Machine-learning estimates, not calculations

Within ML-estimated HSE, Mg on Hf's site next to a vacancy of Zr in HfZrO4 (space group Pc) (an ordered alloy) is found to have a binding energy E_b for Fermi level at the host's own trapped hole's level (energy cost of separating the pair) of 1.09 eV.
Within surrogate HSE, the silicon-niobium pair (Si(Zn)–Nb(Zn)) in cubic zinc(II) sulfide is found to have a binding energy E_b for (Nb(Zn)–Si(Zn))^{+2} from Nb(Zn)^{0} + Si(Zn)^{+2} (energy cost of separating the pair) of 0.2 eV.
Within estimated HSE, the magnesium-lithium pair (Mg(Hf)–Li(Hf)) in monoclinic hafnium dioxide (space group #14) is found to have a binding energy E_b for (Li(Hf)–Mg(Hf))^{-1} from Li(Hf)^{-1} + Mg(Hf)^{0} (energy cost of separating the pair) of 1.2 eV.
Within ML-HSE, the fluorine-phosphorus pair (F(i)–P(La)) in A-type lanthanum(III) oxide is found to have a binding energy E_b for (P(La)–F(i))^{+1} from P(La)^{+2} + F(i)^{-1} (energy cost of separating the pair) of 0.8 eV.
The antimony-lutetium pair (Sb(Ga)–Lu(Ga)) in GaN (gallium(III) nitride) was studied in ML-HSE, where its binding energy E_b for neutral pair from neutral constituents (energy cost of separating the pair) equals 0.01 eV.
Within ML-predicted HSE, vanadium in an interstitial position paired with titanium on a lattice site in Ge (germanium) is found to have a binding energy E_b for (Ti(Ge)–vanadium(i))^{0} from Ti(Ge)^{0} + vanadium(i)^{0} (energy cost of separating the pair) of 0.4 eV.
Within ML-HSE, Cl on P's site next to Cl on P's site in zinc-blende GaP (space group F-43m) is found to have a binding energy E_b for neutral pair from neutral constituents (energy cost of separating the pair) of 0.69 eV.
The titanium-manganese pair (Ti(Al)–Mn(Al)) in AlN (aluminum nitride) was studied in ML-estimated HSE, where its binding energy E_b for (Mn(Al)–Ti(Al))^{0} from Mn(Al)^{-1} + Ti(Al)^{+1} (energy cost of separating the pair) equals 0.77 eV.
The strontium-lithium pair (Sr(Si)–Li(Si)) in Si2N2O (disilicon dinitride oxide) (space group #36) was studied in surrogate HSE, where its binding energy E_b for (Li(Si)–Sr(Si))^{-2} from Li(Si)^{-1} + Sr(Si)^{-1} (energy cost of separating the pair) equals 1.45 eV.
The nitrogen-aluminum pair (N(i)–Al(C)) in 3C-silicon carbide (space group #216) was studied in surrogate HSE, where its binding energy E_b for Fermi energy at the valence band edge (energy cost of separating the pair) equals 1.05 eV.
Within ML-HSE, the fluorine-silver pair (F(i)–Ag(Ge)) in zinc-blende Si0.5Ge0.5 (atomically ordered alloy) is found to have a binding energy E_b for (Ag(Ge)–F(i))^{+1} from Ag(Ge)^{0} + F(i)^{+1} (energy cost of separating the pair) of 0.64 eV.
The potassium-yttrium pair (K(i)–Y(Zr)) in monoclinic zirconium oxide was studied in ML-HSE, where its binding energy E_b for (Y(Zr)–K(i))^{+1} from Y(Zr)^{0} + K(i)^{+1} (energy cost of separating the pair) equals 0.2 eV.
Within surrogate HSE, the indium-gallium pair (In(Ge)–Ga(Ge)) in argutite (germanium oxide) is found to have a binding energy E_b for neutral pair from neutral constituents (energy cost of separating the pair) of 0.59 eV.
Within estimated HSE, the nickel-chromium pair (Ni(i)–Cr(i)) in Si (silicon) is found to have a binding energy E_b for (Cr(i)–Ni(i))^{+1} from Cr(i)^{+1} + Ni(i)^{0} (energy cost of separating the pair) of 0.22 eV.
The fluorine-scandium pair (F(i)–Sc(C)) in cubic diamond (carbon) was studied in estimated HSE, where its binding energy E_b for neutral pair from neutral constituents (energy cost of separating the pair) equals 3.83 eV.
The chlorine-boron pair (Cl(Se)–B(W)) in 2H-tungsten diselenide was studied in surrogate HSE, where its binding energy E_b for (B(W)–Cl(Se))^{0} from B(W)^{-1} + Cl(Se)^{+1} (energy cost of separating the pair) equals 0.93 eV.